Properties predicted by machine learning (not calculations)

## MoOF3 (space group No. 8)
ML-r2SCAN+U+rVV10 and HSE06 results
maximum thickness-mode electromechanical coupling coefficient k_t²: 27.33 %

## IrAl4 (space group No. 59)
ML-r2SCAN results
saturation magnetisation μ_0M_s: 0.025 T

## Y4CrCo3Ge4 (space group P-6m2)
ML-r2SCAN results
smallest principal value of unscreened ħω_p: 1.28 eV

## AgZn7Pt4 (space group No. 164)
ML-r2SCAN results
ε_2 at 2 eV excluding the intraband (Drude) term: 10.3